Estimated by a model fitted to DFT

AuSn(10-11)/PtS(001) stack by estimated r²SCAN+rVV10 (remark: this method failed a lab check: work of separation) → work of separation 1.15 J/m²
ScAl3(111)/CsS(010) stack by estimated r²SCAN+rVV10 (remark: this method failed a lab check: work of separation) → work of separation 1.02 J/m²
Ti3AlC2(0001)/LaH2(111) stack by estimated r²SCAN+rVV10 → work of separation 2.1 J/m²
Pm-3m TiIr3(111) on P6/mmm LaCu2(0001) by estimated r²SCAN+rVV10 → work of separation 3.65 J/m²
P63/m Ti3Se4(10-10) on Fm-3m Pb(100) by estimated r²SCAN+rVV10 → work of separation 0.85 J/m²
CaAg(001)/Ag3Sn(100) stack by estimated r²SCAN+rVV10 → work of separation 1.66 J/m²
P2/c ScNbO4(010) on P63/mmc BaAgSb(10-10) by estimated r²SCAN+rVV10 → work of separation 0.63 J/m²
InF3(10-14)/4H SiC(11-20) stack by estimated r²SCAN+rVV10 → work of separation 3.08 J/m²
YbHg(100)/VB2(10-12) stack by estimated r²SCAN+rVV10 → work of separation 2.68 J/m²
Ga(111)/Ru(0001) stack by estimated r²SCAN+rVV10 → work of separation 3.64 J/m²
I4/mmm HfH2(112) on I41/amd Sn(110) by estimated r²SCAN+rVV10 → work of separation 1.76 J/m²
B-terminated MgB2(0001) (aluminium diboride type)/Zn(0001) interface by estimated r²SCAN+rVV10 (remark: this method has passed no lab check, and failed one on pairs that react) → work of separation 2.81 J/m²
Zr3AlN(010)/LaMg(110) stack by estimated r²SCAN+rVV10 → work of separation 2.36 J/m²
BaTe(100)/K2PtS2(001) stack by estimated r²SCAN+rVV10 → work of separation 0.3 J/m²
AlB2(0001)/YB6(111) stack by estimated r²SCAN+rVV10 → work of separation 3.06 J/m²
In(001)/ZnGeN2(010) stack by estimated r²SCAN+rVV10 (remark: this method failed a lab check: work of separation) → work of separation 1.49 J/m²
Im-3m Nb(110) on F-43m SiGe(110) by estimated r²SCAN+rVV10 (remark: this method failed a lab check: work of separation) → work of separation 3.41 J/m²
Cmcm Pd3S(111) on Fm-3m Ni(111) by estimated r²SCAN+rVV10 → work of separation 3.1 J/m²
LaRu2(111)/CdTe(111)A stack by estimated r²SCAN+rVV10 (remark: this method failed a lab check: work of separation) → work of separation 1.97 J/m²
W(110) on TiSi2(001) (C54 structure) by estimated r²SCAN+rVV10 (remark: this method has passed no lab check, and failed one on pairs that react) → work of separation 4.72 J/m²
HfSi2(010)/Mg4Nb2O9(0001) stack by estimated r²SCAN+rVV10 (remark: this method failed a lab check: work of separation) → work of separation 1.17 J/m²
I4/mmm Dy2O2Te(101) on Fm-3m PbS(110) by estimated r²SCAN+rVV10 → work of separation 0.62 J/m²
YPt3(100)/CaZrO3(010) stack by estimated r²SCAN+rVV10 (remark: this method failed a lab check: work of separation) → work of separation 2.53 J/m²
Ta-terminated Ta2B(001) (CuAl2 type)/Ni(001) interface by estimated r²SCAN+rVV10 (remark: this method has passed no lab check, and failed one on pairs that react) → work of separation 5.44 J/m²